# Learned estimates of DFT results for materials that may not exist

Within ML-r²SCAN+D3, non-crystalline Ge20As11S69 (remark: a learned potential made the glass) is found to have an estimated bandgap without tail states of 2.42 eV.

Pm-3m ScPd3(111) on I-42d SiO2(100) was studied in ML-r²SCAN+rVV10 with HSE06 band edges (remark: this method failed a lab check), where its n-type barrier height equals 3.27 eV.

Within ML-r²SCAN+rVV10, orthorhombic AgZn2InS4 (Pmn21) is found to have a compression modulus of 72 GPa.

Within ML-hybrid DFT (HSE06), Se on Cu's site in Cu2FeSiSe4 (I-42m) (remark: further charges may be stable) is found to have a transition level ε(+1/0) measured from the VBM of 0.61 eV.

The (100) surface of Al4GeAs2Se (I-4) (from the bulk band edges) was studied in ML-DFT (r2SCAN), where its ionization potential equals 5.52 eV.

tetragonal silver aluminum sulfide (110) on top of cubic germanium(100) was studied in ML-r²SCAN+rVV10 with HSE06 band edges, where its VBO (AgAlS2 − Ge) equals -1.87 eV.

A neutral In vacancy in InSn4As5 (R3m) (In-rich) was studied in ML-DFT (r2SCAN), where its E_form equals 2.05 eV.

TiV5Mn4 (P-6m2) was studied in ML-DFT (r2SCAN), where its intraband plasma energy at the r2SCAN level equals 3.29 eV.

Within ML-DFT (r2SCAN), ZrPt3 on an AlGaSb2(110) substrate is found to have an interfacial energy σ of 0.44 J/m².

Within ML-hybrid DFT (HSE06), the point defect Ni_{Sn} in kiddcreekite (Cu6SnWS8) (remark: further charges may be stable) is found to have an acceptor ionization energy (0/-1) of 0.46 eV.

The (001) face of monoclinic ordered Rb0.5Na0.5Li3SiS4 (C2/m) (from the bulk band edges) was studied in ML-DFT (r2SCAN), where its ionization potential equals 4.47 eV.

Within ML-r²SCAN+D3, non-crystalline Ge10Sb38Se52 (remark: a learned potential made the glass) is found to have an estimated bandgap without tail states of 1.35 eV.